Estimates for ideal, clean interfaces

compound & functional & remark & result \\
\hline
P63/mmc Nb2AlC(0001) on I41/a BaMoO4(001) & surrogate r2SCAN+rVV10 & this method failed a lab check: work of separation & separation work 2.1 J m-2 \\
CuPd(110) on top of Ta-terminated TaN(0001) (ε-TaN type) & surrogate r2SCAN+rVV10 & this method has passed no lab check, and failed one on pairs that react & ideal work of separation (W_sep) 5.2 J m-2 \\
orthorhombic BiF3(010) on top of cubic CsHgF3(100) & surrogate r2SCAN+rVV10 & - & separation work 0.6 J m-2 \\
tetragonal TiGa3(001) on top of tetragonal Zr3Si(100) & surrogate r2SCAN+rVV10 & - & separation work 3.3 J m-2 \\
tetragonal BaTiO3(110) on top of scheelite-type SrZnF4(001) & surrogate r2SCAN+rVV10 & - & separation work 1.2 J m-2 \\
orthorhombic Ru5Si3(100) on top of α-Pa(101) & surrogate r2SCAN+rVV10 & - & separation work 6 J m-2 \\
P21/c As2Se3(010) on Fm-3m Mg2Sn(111) & surrogate r2SCAN+rVV10 & - & separation work 0.6 J m-2 \\
Mn5Si3-type Y5Si3(10-10) on top of hexagonal Re(10-11) & surrogate r2SCAN+rVV10 & - & separation work 4.5 J m-2 \\
rhombohedral RbTmO2(10-14) on top of cubic Cs2TeCl6(110) & surrogate r2SCAN+rVV10 & - & separation work 0.4 J m-2 \\
tetragonal CoGa3(111) on top of hexagonal Cd(0001) & surrogate r2SCAN+rVV10 & - & separation work 1.4 J m-2 \\
Pnma PdSi(011) on P63/mmc Ru(0001) & surrogate r2SCAN+rVV10 & - & separation work 3.7 J m-2 \\
Ce(111) on top of TiSi2(001) (C54 type) & surrogate r2SCAN+rVV10 & this method has passed no lab check, and failed one on pairs that react & ideal work of separation (W_sep) 2.7 J m-2 \\